Estimated by a model fitted to DFT

ML-r²SCAN+rVV10 run on rhombohedral RbTmS₂(10-11)/rhombohedral KLuS₂(10-11) interface finished: ideal work of separation (W_sep) = 1.2 J m⁻²
ML-r²SCAN+rVV10 run on rutile CoF₂(101)/cubic CuI(110) interface finished: ideal work of separation (W_sep) = 0.2 J m⁻²
ML-r²SCAN+rVV10 run on trigonal Ti₃O(10-10)/monoclinic Te₂O₅(001) interface (remark: this method failed a lab check: work of separation) finished: ideal work of separation (W_sep) = 6.2 J m⁻²
ML-r²SCAN+rVV10 run on B2 ErMg(110)/cubic MgPd(110) interface finished: ideal work of separation (W_sep) = 2.4 J m⁻²
ML-r²SCAN+rVV10 run on orthorhombic NiSi(111)/hexagonal Hf₃Al₃C₅(0001) interface finished: ideal work of separation (W_sep) = 3.6 J m⁻²
ML-r²SCAN+rVV10 run on Ba(110) on RhSi(110) (FeSi structure) (remark: this method has passed no lab check, and failed one on pairs that react) finished: separation work = 2.1 J m⁻²
ML-r²SCAN+rVV10 run on cubic ScAl₃(110)/hexagonal Ti(10-10) interface finished: ideal work of separation (W_sep) = 3.4 J m⁻²
ML-r²SCAN+rVV10 run on body-centered tetragonal In(101)/rhombohedral RbDyO₂(10-11) interface (remark: this method failed a lab check: work of separation) finished: ideal work of separation (W_sep) = 0.5 J m⁻²
ML-r²SCAN+rVV10 run on CsCl-type TmTl(111)/hcp Os(10-11) interface finished: ideal work of separation (W_sep) = 3.6 J m⁻²
ML-r²SCAN+rVV10 run on fcc Pt(100)/monoclinic Ni₃Sn₄(20-1) interface finished: ideal work of separation (W_sep) = 3.6 J m⁻²
ML-r²SCAN+rVV10 run on cubic Rb₃AuO(110)/orthorhombic P(010) interface finished: ideal work of separation (W_sep) = 0.4 J m⁻²
ML-r²SCAN+rVV10 run on fcc Pb(100)/orthorhombic Co₂Si(100) interface finished: ideal work of separation (W_sep) = 2.7 J m⁻²
ML-r²SCAN+rVV10 run on anti-ThCr2Si2-type Gd₂BiO₂(103)/orthorhombic Sr₂Ta₂O₇(010) interface (remark: this method failed a lab check: work of separation) finished: ideal work of separation (W_sep) = 0.9 J m⁻²
ML-r²SCAN+rVV10 run on hexagonal HfB₂(10-11)/cubic HoTl(110) interface finished: ideal work of separation (W_sep) = 2.7 J m⁻²
ML-r²SCAN+rVV10 run on film of Ag(111) on ZnF₂(110) (remark: this method failed a lab check: a work of adhesion's change between two substrates) finished: separation work = 0.6 J m⁻²
ML-r²SCAN+rVV10 run on Pnnm CrB4(001) on Pm-3m LiTl(110) finished: ideal work of separation (W_sep) = 1.9 J m⁻²
ML-r²SCAN+rVV10 run on C15 ZrW₂(110)/bcc Mo(110) interface finished: ideal work of separation (W_sep) = 5.2 J m⁻²
ML-r²SCAN+rVV10 run on film of Au(001) on VSi₂(0001) (remark: this method has passed no lab check, and failed one on pairs that react) finished: separation work = 2.6 J m⁻²
ML-r²SCAN+rVV10 run on Pnma FeB(110) on Cmcm CaAg(010) finished: ideal work of separation (W_sep) = 1.8 J m⁻²
ML-r²SCAN+rVV10 run on cubic Pd₃Sn(100)/cubic BP(100) interface (remark: this method failed a lab check: work of separation) finished: ideal work of separation (W_sep) = 3.7 J m⁻²
ML-r²SCAN+rVV10 run on tetragonal Ni₂B(101)/tetragonal CuGaS₂(110) interface (remark: this method failed a lab check: work of separation) finished: ideal work of separation (W_sep) = 1.9 J m⁻²
ML-r²SCAN+rVV10 run on P63/mmc Re(10-10) on P63/mmc MnSb(10-10) finished: ideal work of separation (W_sep) = 2.9 J m⁻²
ML-r²SCAN+rVV10 run on F-43m CdTe(110) on Fm-3m CrN(100) finished: ideal work of separation (W_sep) = 0.5 J m⁻²
ML-r²SCAN+rVV10 run on C15 ZrW₂(111)/trigonal GaPO₄(10-10) interface (remark: this method failed a lab check: work of separation) finished: ideal work of separation (W_sep) = 2.3 J m⁻²
ML-r²SCAN+rVV10 run on monoclinic Ir₄Si₅(001)/chalcopyrite MgGeAs₂(001) interface (remark: this method failed a lab check: work of separation) finished: ideal work of separation (W_sep) = 2 J m⁻²
ML-r²SCAN+rVV10 run on I4/mmm HfH2(112) on Fm-3m TbTe(100) finished: ideal work of separation (W_sep) = 1.3 J m⁻²
ML-r²SCAN+rVV10 run on I4/mmm Hf3Te2(001) on Pm-3m ZrIr3(100) finished: ideal work of separation (W_sep) = 1.8 J m⁻²
ML-r²SCAN+rVV10 run on tetragonal CdZnTe₂(112) [zincblende (110)]/rhombohedral RbSmO₂(0001) interface finished: ideal work of separation (W_sep) = 0.3 J m⁻²
ML-r²SCAN+rVV10 run on cubic Cs₂PbCl₆(100)/rhombohedral BaTiF₆(01-12) interface finished: ideal work of separation (W_sep) = 0.2 J m⁻²
ML-r²SCAN+rVV10 run on MAX-phase Ti₂AlN(0001)/cubic TiIr₃(111) interface finished: ideal work of separation (W_sep) = 5.9 J m⁻²
ML-r²SCAN+rVV10 run on rhombohedral PdCoO₂(0001)/orthorhombic HfSi(001) interface finished: ideal work of separation (W_sep) = 4.8 J m⁻²
ML-r²SCAN+rVV10 run on hexagonal YB₂(10-11)/cubic Rb₂O(111) interface (remark: this method failed a lab check: work of separation) finished: ideal work of separation (W_sep) = 0.5 J m⁻²